Machine-learning estimates, not calculations

Compound; Symmetry; Case; Theory; Remark; Result
β-Ga2O3; -; first-neighbour pair formed by substitutional C on the Ga site and substitutional Li on the Ga site; estimated HSE06; -; association energy for C_Ga(+1) + Li_Ga(-1) → C_Ga–Li_Ga(0) 1.36 eV
wurtzite GaN; P63mc; vacant N site beside Nb in place of one Ga atom; ML-predicted HSE06; -; binding energy for all-neutral constituents 1.87 eV
o-HfO2; Pca21; substitutional W on the Hf site and an empty O lattice site side by side; estimated HSE06; shallow levels aren't counted; transition level above valence band (-1/-2) 4.76 eV
alpha-BeO; -; K on Be's site next to interstitial Cu; ML-HSE06; shallow levels aren't counted; ε(+1/0) referenced to the valence band edge 3.8 eV
α-quartz SiO2; -; first-neighbour pair formed by an extra Be atom between lattice sites and F on the O sublattice; surrogate HSE06; -; binding energy for all-neutral constituents 1.54 eV
4H-SiC; -; Mg on Si's site next to interstitial Ni; estimated HSE06; -; fixed-charge binding energy (q = +1) 1.54 eV
C; Fd-3m; P on the C sublattice adjacent to interstitial H; ML-HSE06; -; defect-pair binding energy for P_C(+1) + H_i(-1) → P_C–H_i(0) 1.49 eV
α-Al2O3; -; Sb_Al-Zr_Al complex; ML-HSE06; shallow levels aren't counted; +3/+1 charge-state transition energy above the VBM 3.82 eV
wurtzite AlN; -; arsenic substituting for nitrogen next to hafnium on the aluminum site; ML-estimated HSE06; shallow levels aren't counted; transition level above valence band (+2/+1) 0.74 eV
monoclinic ZrO2; P21/c; complex of the Te_O substitutional defect and C occupying one Zr site at nearest-neighbour separation; ML-estimated HSE06; shallow levels aren't counted; ε(+2/0) above the valence band maximum 2.08 eV
anatase TiO2; I41/amd; Be_Ti-Nb_Ti complex; estimated HSE06; shallow levels aren't counted; +2/+1 thermodynamic level below the CBM 2.94 eV
zinc-blende GaAs; F-43m; Hf on Ga's site next to interstitial H; surrogate HSE06; shallow levels aren't counted; +2/0 thermodynamic level below the CBM 0.97 eV
bixbyite In2O3; -; complex formed by zirconium substituting for indium and the vanadium interstitial; estimated HSE06; -; association energy (Zr_{In}⁺¹ + vanadium_{i}⁺² → (Zr_{In}-vanadium_{i})⁺³, energy released on pairing) -0.73 eV
rutile GeO2; -; nearest-neighbour configuration of the C_O substitutional defect and a single N atom replacing O; ML-estimated HSE06; -; binding energy (Fermi level at the conduction band's bottom) -0.5 eV
SnO; P4/nmm; Pd on interstitial sites carrying total charge 0, tetragonal; ML-estimated r2SCAN; -; hopping barrier for long-range diffusion 0.74 eV
diamond cubic Si; Fd-3m; Bi occupying one Si site adjacent to Cr at an interstitial site; ML-predicted HSE06; -; pair binding energy (Bi_Si(+1) + Cr_i(+1) → Bi_Si–Cr_i(+2)) -0.31 eV